Machine-learning estimates for materials that may not exist.

ML-r²SCAN run on glassy 61.3B2O3·38.7WO3 (remark: a learned potential made the glass) finished: total dielectric constant (electronic + ionic) = 5.50
ML-r²SCAN run on glassy 83.7ZrO2·11.6Al2O3·4.7Y2O3 (remark: a learned potential made the glass) finished: total dielectric constant (electronic + ionic) = 20.6
ML-r²SCAN run on glassy Ge18As51Te7S24 (remark: a learned potential made the glass) finished: total dielectric constant (electronic + ionic) = 13.8
ML-r²SCAN run on glassy 47.6Na2O·41.3ZrO2·11.1Al2O3 (remark: a learned potential made the glass) finished: total dielectric constant (electronic + ionic) = 11.3
ML-r²SCAN run on amorphous In30Se70 (remark: a learned potential made the glass) finished: total dielectric constant (electronic + ionic) = 17.9
ML-r²SCAN run on amorphous In90Te10 oxide (remark: a learned potential made the glass) finished: total dielectric constant (electronic + ionic) = 16.6
ML-r²SCAN run on glassy Ge22Si15Se43S20 (remark: a learned potential made the glass) finished: total dielectric constant (electronic + ionic) = 8.5
ML-r²SCAN run on glassy 95.3SiO2·4.7Al2O3 (remark: a learned potential made the glass) finished: total dielectric constant (electronic + ionic) = 3.96
ML-r²SCAN run on glassy 62.9TiO2·34ZrO2·3.1Al2O3 (remark: a learned potential made the glass) finished: total dielectric constant (electronic + ionic) = 26.5
ML-r²SCAN run on glassy Al0.71B0.16Si0.13O0.626N0.626 (remark: a learned potential made the glass) finished: total dielectric constant (electronic + ionic) = 8.6
ML-r²SCAN run on glassy Ti18Ge30As28Te24 (remark: a learned potential made the glass) finished: total dielectric constant (electronic + ionic) = 23.9
ML-r²SCAN run on glassy 45Al2O3·31B2O3·13Bi2O3·11Nb2O5 (remark: a learned potential made the glass) finished: total dielectric constant (electronic + ionic) = 9.9
ML-r²SCAN run on amorphous Sb48P45W7 oxide (remark: a learned potential made the glass) finished: total dielectric constant (electronic + ionic) = 11.5
ML-r²SCAN run on amorphous Ge21P15Se57S7 (remark: a learned potential made the glass) finished: total dielectric constant (electronic + ionic) = 8.4
ML-r²SCAN run on glassy 59.1Al2O3·17.3Bi2O3·18.2SiO2·5.5P2O5 (remark: a learned potential made the glass) finished: total dielectric constant (electronic + ionic) = 10.2
ML-r²SCAN run on amorphous Si75B15Ca10 oxide (remark: a learned potential made the glass) finished: total dielectric constant (electronic + ionic) = 4.65